Estimates, from a fitted model

# ML-estimated band gap [electron volts]; ML-estimated melting point [K]; ML-estimated H_V [GPa]; ML-estimated formation enthalpy [eV/at.]; ML-estimated Debye characteristic temperature [kelvins]
TaClO₄ 4.23 818 3.3 -1.36 250
RbBr₀.₀₁I₀.₉₉Cl₂ (Pnma) 2.69 511 0.46 -1.27 130
NaBi2Se3F 0.76 916 0.9 -0.96 180
Tl₆CuSe₂O₁₀ 2.31 857 1.7 -0.88 170
LaCd₃Sb₃ 0.14 1071 1.9 -0.46 190
KY(SiO₃)₂ 6.87 1704 6.9 -3.30 490
ReNCl 1.52 1138 6.9 -0.37 270
Rb₀.₉₈K₀.₀₂F 10.09 1041 0.33 -2.88 230